Rough figures, taken from calculations and perturbed at random.

Approximate HSE06 | Mg on Ga's site next to Mg on Ga's site in beta-Ga2O3 (C2/m) | binding energy (positive if they attract) (Fermi level at mid-gap) | -0.16 eV
In the case of N on O's site next to a vacancy of Ga in β-Ga2O3 (C2/m) (remark: N_O–v_Ga can rearrange into a lower defect), the metastable transition level above valence band (+3/+2) from approximate HSE06 is about 3.52 eV.
In the approximate HSE06 description of Y on Hf's site next to a vacancy of O in HfZrO4 (Pc, an ordered alloy), the transition level below conduction band (-1/-3) is about 0.71 eV.
Approximate r2SCAN | Ag migration by the vacancy mechanism in Ir (Fm-3m, fcc, on Ir's site, paired with a vacancy of Ir) | solute-vacancy binding energy (positive if they attract) | about 0.27 eV
For reference, the approximate r2SCAN migration barrier (in all three dimensions) for Ge hopping between interstitial positions in bixbyite In2O3 (q = +2) is about 0.4 eV.
In this work, the electron barrier from the first layer into the second for In0.4375Al0.5625P/Al0.875Ga0.125As on GaAs(110) at the approximate HSE06 with spin–orbit coupling level is 0.15 eV.
In this work, the partition energy (inside AlN less inside GaN) for the fluorine interstitial at the interface between AlN and the GaN(0001) substrate (2.85×10¹⁴ per cm²) at the approximate r2SCAN level is -0.19 eV.
Modelling La hopping between interstitial positions in corundum Al2O3 (q = +3) (remark: r2SCAN's barrier changed by -0.49 eV from the smaller supercell to the larger, so it may not be converged in the cell's size; In r2SCAN a form with the displaced host atom further from the guest, or the host further rearranged, lies up to 0.6 eV below the lowest compact form) with approximate r2SCAN, one finds that the migration barrier (in all three dimensions) is 4.22 eV.
